Neural-network predictions (not simulated directly).

Crystal, Method, Remark, Hole barrier from the first layer into the second [eV]
InAs1−xSbx (x = 0.125)/In0.6875Al0.3125As0.25Sb0.75 heterojunction grown on InAs0.6875Sb0.3125(001), ML-HSE06 + SOC, this method failed a lab check, -0.23